# Output of a DFT surrogate for possibly hypothetical materials (not calculations)

crystal  space group  theory  ε<sub>2</sub>^inter(3 eV)
monoclinic TiMn<sub>3</sub>P<sub>2</sub>  C2/m  ML-r²SCAN  15
orthorhombic La<sub>3</sub>HfCr<sub>6</sub>N<sub>7</sub>  Cmcm  ML-r²SCAN  10
monoclinic VRhAuZn  Pc  ML-r²SCAN  18
rhombohedral Mg<sub>4</sub>NiPt<sub>2</sub>  R-3m  ML-r²SCAN  9
orthorhombic CaSc<sub>2</sub>Se<sub>3</sub>  Immm  ML-r²SCAN  1.1
tetragonal Ru<sub>2</sub>TiGa  P4/mmm  ML-r²SCAN  26
hexagonal IrIn<sub>3</sub>  P6<sub>3</sub>/mmc  ML-r²SCAN  18
tetragonal Pt<sub>9</sub>CuPo<sub>2</sub>  P4/mmm  ML-r²SCAN  17
monoclinic Ba<sub>3</sub>Ga<sub>7</sub>Ag<sub>5</sub>Pt<sub>9</sub>  C2/c  ML-r²SCAN  10
orthorhombic Zr<sub>2</sub>NbPt  Ama2  ML-r²SCAN  13
monoclinic Hf<sub>6</sub>Zr<sub>2</sub>Cu<sub>8</sub>Ni  C2/m  ML-r²SCAN  13
tetragonal NdRhSi  P4/mmm  ML-r²SCAN  12
tetragonal SrNbIr<sub>2</sub>Pt  I-4m2  ML-r²SCAN  18
orthorhombic Ba<sub>3</sub>NiPdPt<sub>3</sub>  Pnma  ML-r²SCAN  12
orthorhombic TiMn<sub>2</sub>  Pnma  ML-r²SCAN  19
YPd2Al4Si  P4/nmm  ML-r²SCAN  15